ZnMg$_{2}$Se$_{2}$S (Cmc2$_{1}$), Li substitutional on Zn by ML-DD-RSH-CAM (remark: further charges may be stable) => transition level above valence band (+1/0) 0.5 eV
RuThH$_{6}$ (Amm2) by ML-r2SCAN => static permittivity 21
ZnScLaSi$_{2}$ (R-3m) by ML-r2SCAN => shear modulus 54 GPa
film of NbN(10-10) [P-6m2] on AlSb(110) [F-43m] by ML-r2SCAN+rVV10 with HSE06 band edges (remark: this method failed a lab check) => electron barrier 0.9 eV
Sc$_{2}$O$_{3}$ glass by ML-r2SCAN (remark: a learned potential made the glass) => static dielectric constant 20
Sn$_{23}$Na$_{4}$ (Pm-3n), neutral Na vacancy, Na-rich conditions by ML-r2SCAN => defect formation energy 1.0 eV
Ga$_{9}$Pt$_{2}$Dy$_{3}$(114) (Immm) by ML-r2SCAN => adsorption energy of O by r2SCAN -1.6 eV
Ni$_{7}$Ta$_{8}$B$_{6}$ (R-3) by ML-r2SCAN => phonon-limited resistivity at 300 K 92 μΩ cm
(010)-oriented Cs₂ZnSe₂ surface (Ibam, no. 72) by ML-r2SCAN => ionization energy 3.4 eV
Sn$_{3}$Mg$_{3}$SrBa$_{2}$Se$_{12}$ (P1) by ML-r2SCAN => predicted band gap 2.1 eV
amorphous Zn45As37Si18 oxide by ML-r2SCAN+rVV10 (remark: a learned potential made the glass) => Young's modulus 67 GPa
Pd(001) in contact with Li$_{2}$O(111) by ML-r2SCAN+rVV10 with HSE06 band edges => electron barrier 4.7 eV